| formula | space group | functional | effective mass of holes [m_0] |
|---|---|---|---|
| C13H13ClCuTa2O2 | P-1 | ML-r2SCAN+rVV10 | 15.4 |
| cubic Co2MgLu4Sr3S4O9 | Fd-3m | ML-r2SCAN+U | 3.4 |